A fitted model's guesses for known or invented materials (not first-principles results)

We ran ML-r²SCAN with HSE06's shift on amorphous Hf-Zr-Ba-O (cation ratio Hf:Zr:Ba = 63:19:18) (remark: a learned potential made the glass; this method failed a lab check) and found that its predicted Tauc gap is 5.40 eV.

We ran ML-r²SCAN with HSE06's shift on amorphous Ta70Si19Nb11 oxide (remark: a learned potential made the glass; this method failed a lab check) and found that its predicted Tauc gap is 4.62 eV.

When amorphous hafnium-tellurium-selenium (11 at.% Hf, 47 at.% Te and 42 at.% Se) is calculated with ML-r²SCAN with HSE06's shift (remark: a learned potential made the glass; this method failed a lab check), the predicted Tauc gap is 0.84 eV.

When amorphous Ti₂₈.₄Al₇.₂B₂.₃O₄₄.₈N₁₇.₄ is calculated with ML-r²SCAN with HSE06's shift (remark: a learned potential made the glass; this method failed a lab check), the predicted Tauc gap is 3.29 eV.